{"compound": "tetragonal TaAuAl2", "space_group": "No. 123", "system": "Al–Au exchange defect, charge: 0", "method": "ML-r²SCAN", "total energy change on exchanging the positions of two nearby atoms [eV]": 0.73}
{"compound": "triclinic K2CrWN4", "space_group": "No. 1", "system": "point defect V_Cr", "method": "ML-r2SCAN with HSE06 band edges", "remark": "further charges may be stable", "(-1/0) thermodynamic transition level above the valence band edge [eV]": 1.39}
{"compound": "Im-3m V(100) on P63/mmc Na3P(0001)", "method": "ML-r2SCAN+rVV10", "remark": "this method failed a lab check", "work of separation [J/m²]": 1.04}
{"compound": "Pnma LaAsTe(001) on I41/a CaWO4(112), fit 2", "method": "ML-r2SCAN+rVV10 with HSE06 band edges", "valence band offset ΔE_v (positive if lower in CaWO4) [eV]": 4.60}